Estimates for ideal, clean interfaces

When a K3OI(100)/Sc4C3(100) junction is calculated with ML-estimated r²SCAN+rVV10, the work of separation W_sep is 1.95 J/m².

We ran ML-estimated r²SCAN+rVV10 on Fm-3m PrH2(110) on Ia-3 Dy2O3(110) (remark: this method failed a lab check: work of separation) and found that its work of separation W_sep is 1.85 J/m².